C₂H₅AgN₂O₅ (space group P2₁/c, no. 14) was studied in ML-HSE, where its predicted band gap equals 4.3 eV. Within ML-DD-RSH-CAM, Be₆O₂₇Si₃Ta₄Zn₅ (space group P2₁, no. 4) is found to have a predicted band gap of 7.3 eV. Al₄AsH₃MgO₁₁ (space group P2₁, no. 4) was studied in ML-HSE, where its predicted band gap equals 6.0 eV. Y6MoO12 (space group R-3) was studied in ML-HSE, where its predicted band gap equals 3.6 eV. Within ML-HSE, Al₂CdP₄Si (space group I4̄2m, no. 121) is found to have a predicted band gap of 2.2 eV. Ni₄Pd₂Ti (space group C2/m, no. 12) was studied in ML-HSE, where its predicted band gap equals 0.0 eV. Within ML-HSE, HfO₈W₂ (space group P3̄m1, no. 164) is found to have a predicted band gap of 5.4 eV. Within ML-DD-RSH-CAM with spin-orbit coupling, BiS₅Se₅SnSr₄ (space group Immm, no. 71) is found to have a predicted band gap of 0.8 eV. Within ML-HSE, Rb₂STe₂Zn₂ (space group C2/m, no. 12) is found to have a predicted band gap of 2.6 eV. AlIn₂PTe₃ (space group Cc, no. 9) was studied in ML-HSE, where its predicted band gap equals 1.2 eV. Within ML-DD-r2SCANH with spin-orbit coupling, Au₉CrNa₃Se₁₆Ta₃ (space group P2₁, no. 4) is found to have a predicted band gap of 1.8 eV. Within ML-HSE, SrYGaS4 (space group Pmn21) is found to have a predicted band gap of 3.0 eV. Within ML-HSE, Na₃PuS₆Sc₂ (space group C2/m, no. 12) is found to have a predicted band gap of 2.5 eV. GeHf₃O₈ (space group P3₂21, no. 154) was studied in ML-G0W0 with spin-orbit coupling, where its predicted band gap equals 6.7 eV. BeCdTe₂ (space group P4̄m2, no. 115) was studied in ML-DD-RSH-CAM with spin-orbit coupling, where its predicted band gap equals 2.4 eV. InN₅Sc₄ (space group C2/m, no. 12) was studied in ML-HSE, where its predicted band gap equals 1.5 eV.